# Predictions of a model fitted to DFT for materials that may not exist

| Formula | Space group | Case | Theory | WF [eV] |
|---|---|---|---|---|
| intermetallic ScFeCo(110) slab | Imma | - | ML-r²SCAN | 3.6 |
| Sr3Cu2Ag4 | C2/m | (40-1) surface | ML-r²SCAN | 3.0 |